According to ML-r2SCAN+rVV10 with HSE06 band edges, monolayer arsenene on TaN(100) (remark: this method failed a lab check) has an electron Schottky barrier of 0.57 eV. According to ML-r2SCAN+rVV10, the Sb(0001)/B-type pentoxide-type Ta2O5(100) interface (remark: this method failed a lab check) has an ideal work of separation (W_sep) of 0.32 J/m². According to ML-r2SCAN, Y3Al4Ga2Ag8Se6 (R3m, no. 160) has a plasma frequency of 2.90 eV. At the ML-r2SCAN+rVV10 with HSE06 band edges level, monolayer InSe on Ag(111) (remark: this method failed a lab check) shows an electron Schottky barrier of 0.14 eV. According to ML-HSE06, Sr2Ba2O(O2)3 (C2/m, no. 12) has an estimated E_gap of 4.35 eV. At the ML-r2SCAN level, Ca3ScN3 (R-3) shows a modulus of elasticity in shear of 44.6 GPa. At the ML-HSE06 level, a H_i center in Mg2Ti3O8 (P6_3mc, no. 186) (remark: further charges may be stable) shows a (+/0) CTL above the VBM of 3.77 eV. According to ML-r2SCAN+rVV10 with HSE06 band edges, monolayer WS2 on NbS2 (remark: this method failed a lab check) has an electron Schottky barrier of 1.98 eV. According to ML-r2SCAN, a neutral Sm vacancy in PrSmFe2Te3S2 (Imm2) (Sm-rich) has an E_form of 5.80 eV. At the ML-r2SCAN level, BaCdHf2O6 (Pmc2_1, no. 26) shows an estimated E_gap of 3.67 eV. At the ML-r2SCAN level, CuZn7Ge8N16 (P1, no. 1) shows a bulk modulus B of 186 GPa. At the ML-r2SCAN+rVV10 level, C16H13BrOS (110) (Cc, no. 9) (from the bulk band edges) shows a VBM depth below vacuum of 5.31 eV. According to ML-HSE06, ZnSi2O5 (Cccm, no. 66) has an estimated E_gap of 6.10 eV. According to ML-r2SCAN, Ca4MgO5 (I4, no. 79) has an effective hole mass of 1.94 m_e. According to ML-r2SCAN+rVV10, Sr4AlP4 (100) (P4_2/nmc, no. 137) has an E_vac − EF of 3.33 eV. At the ML-r2SCAN+rVV10 with HSE06 band edges level, monolayer WSSe (Se side down) on RhTe2 (remark: this method failed a lab check) shows an electron Schottky barrier of 1.48 eV. At the ML-r2SCAN+rVV10 level, Ba6Sc2InBi3S15 (011) (P1, no. 1) (from the bulk band edges) shows a VBM depth below vacuum of 5.07 eV. At the ML-r2SCAN+U level, the Ba_Co + Co_Ba antisite pair in BaCo(VO4)2 (C2/m, no. 12) (charge: 0) shows a formation energy of a close antisite pair of 4.76 eV. At the ML-r2SCAN with HSE06 band edges level, a K_Ba center in BaGeO3 (P-1, no. 2) (remark: further charges may be stable) shows a (0/-) CTL above the VBM of 1.40 eV. According to ML-r2SCAN, BaLaTlBi (P4/nmm, no. 129) has a plasma frequency of 2.89 eV. At the ML-r2SCAN+rVV10 level, monolayer SnSe on Td-WTe2 shows an unrelaxed separation energy per unit area of 0.35 J/m². At the ML-r2SCAN level, amorphous W0.78Zr0.16Ta0.06 alloy (remark: a learned potential made the glass) shows an energy of formation of 0.36 eV/atom. According to ML-r2SCAN, HfZr2Se (310) (P4_2/n, no. 86) has an E_vac − EF of 3.44 eV. At the ML-r2SCAN level, Ho2HfS5 (Pnma, no. 62) (remark: without LO-TO splitting) shows a highest phonon wavenumber at q = 0 (without LO–TO splitting) of 364 1/cm.